Estimates, from a fitted model

For each compound: ML-estimated thermal conductivity κ [W/(m K)]; ML-estimated volume per atom [Å³]; ML-estimated shear modulus [GPa]
Y₀.₁ZnFe₃.₉CuO₈ 5.4 10.69 58
Ag₃GeP₇ 1.56 19.36 37
Cu₀.₉₆Ag₀.₀₄SbS₂ [Pnma] 1.31 20.8 27
NiAl₂ 91 14.57 55
EuKSe₂ [R3̄m] 1.93 29.6 18
Cs₀.₀₁Li₀.₉₉F 10.2 8.42 47
Sr₀.₉₈₃₉Ca₀.₀₂₀₁Mg₀.₉₈₂Fe₀.₀₁₁Mn₀.₀₀₃C₂O₆ 3.59 11.24 41
Ba₄P₂S 0.73 33.7 19